Surrogate-model predictions

According to estimated r2SCAN+rVV10, a film of hexagonal Cr2AlC(10-10) on cubic LaS(100) has a work of separation of 1.11 J/m².

According to estimated r2SCAN+rVV10, a film of cubic LaSn3(110) on tetragonal CuInS2(110) (remark: this method failed a lab check: work of separation) has a work of separation of 1.09 J/m².